All values below are estimates from a machine-learned model of what the named method would give, not calculations or measurements. Some random noise has been added.

Result for a tungsten–selenium defect pair (W<sub>i</sub>–Se<sub>Ge</sub>) in germanium, surrogate HSE level, binding energy (positive if they attract) (between neutral defects): 1.1 eV.
The surrogate HSE functional places the complex binding energy (energy released on pairing) for neutral pair from neutral constituents for Cr on Ge's site next to Si on Ge's site in diamond-cubic Ge (Fd-3m) at 0.00 eV.
We consider the Er$_5$Si$_3$/Si(111) heterointerface hosting the fluorine interstitial (remark: an idealized interface), for which the surrogate r²SCAN dopant segregation energy (best interface site relative to the semiconductor interior, negative if the interface is preferred) is -4.52 eV.
We consider Tl(0001) on TaSi$_2$(10$\bar{1}$1) (C40 structure) with an amount of zirconium equivalent to 0.43 ML where the two meet (remark: this method has passed no lab check, and failed one on pairs that react), for which the surrogate r²SCAN+rVV10 relaxed work of adhesion is 1.4 J/m^2.
Going by surrogate r²SCAN, the relaxed separation work (lower of the values for leaving the impurity on the film or on the substrate) for Al$_2$O$_3$(0001) (corundum structure) covered first with fluorine at a coverage of 1/3 ML and then with Cu(001) (remark: not checked against measurements) should be about 0.67 J/m^2.
With the surrogate r²SCAN+rVV10 functional, the work of adhesion (energy per area to part the interface into relaxed surfaces, leaving the impurity where the energy is lower) for Rh(001) deposited over 8.6 oxygen atoms per square nanometre on SiC(10$\bar{1}$0) (4H structure) (remark: this method failed its lab check) works out to 2.4 J/m^2.
Property: relaxed separation work; system: Sn(100) in contact with TaN(110) (rock salt structure) across an interface containing 13.5 atoms/nm² of oxygen (remark: this method has passed no lab check, and failed one on pairs that react); surrogate r²SCAN+rVV10 value: 0.8 J/m^2.
